Estimates from a network trained on simulations for materials that may not exist (not simulated directly).

YNi₃ on a Si(111) substrate; ML-r²SCAN with HSE06 band edges (remark: this method failed a lab check); Schottky barrier to the conduction band 0.39 eV
SrMo₃B₄O₁₂ (space group P1); ML-r²SCAN+U (remark: without LO-TO splitting); highest optical phonon frequency at Γ 1369 cm⁻¹
amorphous SiO₂/HfO₂ gate stack with 50% Al–50% Zr oxide dipole layer; ML-r²SCAN (remark: a learned potential made the glass; this method failed a lab check; the HfO2 is largely crystalline); ΔVT 0.038 V
Ag(001) in contact with NaTaO₃(010); ML-r²SCAN+rVV10 with HSE06 band edges; Schottky barrier to the conduction band 0.59 eV
single-layer MoSi₂N₄ supported on Pt₃Sn(111); ML-r²SCAN+rVV10; work of adhesion W_adh for rigid separation 0.47 J/m²
Sc2GeTe4 (space group C2/m), Zn on Sc's site, in the growth that favours it most; ML-r²SCAN+rVV10 with HSE06 band edges (remark: further charges may be stable); formation energy for EF in the middle of the band gap 0.36 eV
SnMgS₂(101) (space group I4̄2d), from the bulk band edges; ML-HSE06; IP 5.36 eV
YMg(100) (Pm3̄m) contact on GeSb₂Te₄(0001) (R3̄m); ML-r²SCAN+rVV10 with HSE06 band edges (remark: this method failed a lab check); Schottky barrier to the conduction band 0.05 eV
single-layer GeS supported on Ca₂N; ML-r²SCAN+rVV10 with HSE06 band edges (remark: this method failed a lab check); Schottky barrier to the conduction band 0.94 eV
Mg2Ti3VTe12P6O12 (space group Cmm2); ML-HSE06; estimated E_gap 1.13 eV
amorphous silicon germanium tantalum oxynitride (Si₀.₅₂Ge₀.₃₈Ta₀.₁O₀.₈₂N₀.₈₂); ML-r²SCAN with HSE06's shift (remark: a learned potential made the glass; this method failed a lab check); estimated optical band gap (Tauc) 3.72 eV
Mn2ZnWAu10 (space group Pm); ML-r²SCAN; bulk modulus K 144 GPa
W₂ScKO₈ (space group C2/c); ML-r²SCAN (remark: without LO-TO splitting); highest optical phonon frequency at Γ 947 cm⁻¹
CsTaB2O6 (space group Pmn21), (010) surface; ML-r²SCAN; IP 5.92 eV
NdSe(100) (Fm3̄m) covered by InN(101̄0) (P6₃mc); ML-r²SCAN+rVV10 (remark: this method failed a lab check); work of interfacial separation 1.90 J/m²
amorphous Te₀.₇₆Ge₀.₁₆S₀.₀₈; ML-r²SCAN+rVV10 (remark: a learned potential made the glass); formation energy per atom 0.05 eV per atom
amorphous BN on GaN; ML-r²SCAN with hybrid band edges (remark: a learned potential made the glass; this method failed a lab check); conduction band discontinuity (BN relative to GaN) 3.18 eV
Co₂VTaSi₂ (space group Pmn2₁); ML-r²SCAN; bulk modulus K 228 GPa
ZnNaP (space group P4/nmm), substitutional carbon on the phosphorus site (C_P); ML-r²SCAN with HSE06 band edges (remark: further charges may be stable); (0/-) level relative to the valence band maximum 0.29 eV
Au₅P₃(001) (space group C2/c); ML-r²SCAN; WF 5.09 eV
RhSrSb(210) (space group Pnma); an ML model of the study of adsorption in HSE06+D4 (starting from r²SCAN+rVV10's structures); energy of adsorption of oxygen from D4-corrected HSE06 -0.09 eV
NbRh on AlSb(001); ML-r²SCAN with HSE06 band edges (remark: this method failed a lab check); Schottky barrier to the conduction band 1.00 eV
La(111) (Fm3̄m) contact on ZrO₂(110) (P2₁/c), lattice match 2; ML-r²SCAN+rVV10 with HSE06 band edges (remark: this method failed a lab check); Schottky barrier to the conduction band 0.68 eV
ordered MnIn₀.₅Ga₀.₅Si (space group P1̄), neutral silicon vacancy (V_Si), silicon-rich environment; ML-r²SCAN; defect formation energy 1.00 eV